Estimates, from a fitted model

Actually the ML-estimated energy gap of Cs$_5$OsO$_6$ is 2.14 eV. Actually the ML-estimated energy gap of NaNb$_3$(SbO$_3$)$_4$ is 2.95 eV. Actually the ML-estimated elastic constant C33 of Mo$_5$Si$_{0.4}$Ge$_{0.6}$B$_2$ is 424 GPa. Actually the ML-estimated lattice constant a of Mn3NiP0.2175N0.6525 (Pm-3m) is 4.51 Å. Actually the ML-estimated Young modulus of HfNbTiZrSiN5 is 360 GPa. Actually the ML-estimated atomic volume of Cs$_4$Fe$_2$O$_5$ is 22.0 Å³/atom. Actually the ML-estimated bulk modulus of BaSi$_2$NiS$_6$ is 27 GPa. Actually the ML-estimated Young modulus of FeSb$_2$Pd$_3$ is 90 GPa. Actually the ML-estimated total thermal conductivity of BaNb$_2$F$_{12}$ is 0.77 W/(m K). Actually the ML-estimated elastic stiffness constant C12 of SrN$_2$S$_{0.36}$O$_{5.64}$ is 24.0 gigapascals. Actually the ML-estimated lattice constant a of Zr3C2N (P63/mmc) is 3.30 Å. Actually the ML-estimated direct band-gap energy of indium sulfide iodide is 2.45 electron volts.